ML-DFT-r2SCAN predicts that ordered ZrAs₀.₂₅P₀.₇₅ (space group R3̄m) has a bulk modulus of 138 GPa.

ML-r2SCAN+rVV10 predicts that PdO₂ (space group P6₃mc) has a bulk modulus of 84 GPa.

ML-DFT-r2SCAN predicts that Er₆Mg₃B₂Pt₆O₂₇ (space group R3̄c) has a bulk modulus of 191 GPa.

ML-DFT-r2SCAN gives PdTa₂O₆ (space group P3̄1m) a bulk modulus of 158 GPa.

ML-DFT-r2SCAN predicts that ordered MgGa₀.₅Al₀.₅ (space group C2/m) has a bulk modulus of 56 GPa.

ML-r2SCAN+U+rVV10 gives Sr2V2O5 (space group Pbam) a bulk modulus of 144 GPa.

ML-DFT-r2SCAN predicts that Al₂TeO₆ (space group Pnma) has a bulk modulus of 188 GPa.

ML-r2SCAN+U predicts that CaLaFeTeO₆ (space group Pm) has a bulk modulus of 134 GPa.

ML-r2SCAN+rVV10 gives Pt2Bi2Te (space group P21/m) a bulk modulus of 84 GPa.

ML-DFT-r2SCAN predicts that Sr7Sn3N2 (space group Cmmm) has a bulk modulus of 41.9 GPa.

ML-DFT-r2SCAN predicts that TiMo₂Ga₂B₄ (space group Immm) has a bulk modulus of 222 GPa.

ML-DFT-r2SCAN gives La₆Ru₂Sn (space group C2/m) a bulk modulus of 42.7 GPa.

ML-DFT-r2SCAN gives InCo₃O₆ (space group R3) a bulk modulus of 242 GPa.

ML-DFT-r2SCAN predicts that Ta₄Nb₄VMo₃ (space group C2) has a bulk modulus of 205 GPa.

ML-r2SCAN+rVV10 gives Ni2TeO (space group Pm) a bulk modulus of 63 GPa.

ML-DFT-r2SCAN predicts that Zr₃₀VSn₁₈Si₅ (space group R3̄m) has a bulk modulus of 118 GPa.

ML-DFT-r2SCAN gives CaZn₃Ge₂ (space group C2/m) a bulk modulus of 67 GPa.

ML-DFT-r2SCAN gives La₄InTe₃ (space group Pm3̄m) a bulk modulus of 54 GPa.

ML-DFT-r2SCAN gives Ti₅O₂ (space group C2/c) a bulk modulus of 177 GPa.

ML-DFT-r2SCAN gives Rh₂CuBi₃ (space group P4̄m2) a bulk modulus of 105 GPa.

ML-DFT-r2SCAN gives CoWN₂ (space group P6₃mc) a bulk modulus of 268 GPa.

ML-DFT-r2SCAN gives Sr2Pd4Rh3Al (space group P-4m2) a bulk modulus of 116 GPa.

ML-r2SCAN+U gives AuInGaF₆ (space group P2₁/c) a bulk modulus of 51.2 GPa.

ML-DFT-r2SCAN predicts that Al₄Ni₃Ag₂Pd₆Rh₆ (space group R3̄m) has a bulk modulus of 185 GPa.